Predictions of a model fitted to DFT for possibly hypothetical materials (not calculations)

We ran ML-DFT-r2SCAN on Cs2AcF5 (space group P4/mmm) and found that its electron mass (in the ab plane) is 0.53 m_e. We ran ML-r²SCAN+U on MnCdCo3AgF18 (space group Pm) (at 300 kelvin) and found that its four phonon percent of heat carrying phonons scattering is 17.3. We ran ML-DFT-r2SCAN on Ba2In3BiIrO12 (space group P21212) and found that its largest atomic moment is 0.82 μB. We ran ML-r²SCAN+rVV10 on RbTlGa2Cl8 (space group R-3) and found that its distance to the next valence band is 0.087 eV.